Approximate values from a learned model for possibly hypothetical materials (not simulated directly):

- B18H16S2 (space group P21/c): ML-DFT-r2SCAN hole mass 9.1 m_e
- AlGa4LuLa2O12 (space group Ibca): ML-DFT-r2SCAN hole mass 3.9 m_e
- CdMgCa3O5 (space group Pbcn): ML-DFT-r2SCAN hole mass 1.68 m_e
- ZrKCsSe3 (space group C2/c): ML-r2SCAN+rVV10 hole mass 1.06 m_e
- HfKCsF6 (space group P2): ML-DFT-r2SCAN hole mass 26.7 m_e
- RbCdNiCl6 (space group C2): ML-r2SCAN+U+rVV10 hole mass 8.5 m_e
- CdH2Se2O8 (space group P21/c): ML-DFT-r2SCAN hole mass 7.7 m_e
- Ba2MgTi2O7 (space group P-421m): ML-DFT-r2SCAN hole mass 6.4 m_e
- FePo3O7Cl (space group P21/c): ML-r2SCAN+U+rVV10 hole mass 3.7 m_e
- BaGaO2 (space group R-3m): ML-DFT-r2SCAN hole mass 1.18 m_e
- Mg3BaLiK2CsF12 (space group Cmcm): ML-r2SCAN+rVV10 hole mass 9.0 m_e
- InKSe2 (space group I-42d): ML-r2SCAN+rVV10 hole mass 0.71 m_e
- Rb2Y2PuS6 (space group C2/m): ML-r2SCAN+rVV10 hole mass 2.23 m_e
- Bi3Ca2AsSe6O3 (space group P1): ML-DFT-r2SCAN hole mass 0.83 m_e
- AuRb4Br3 (space group Cmmm): ML-r2SCAN+rVV10 hole mass 4.4 m_e
- B8H16Cl2MgHg2N8 (space group P-1): ML-r2SCAN+rVV10 hole mass 3.9 m_e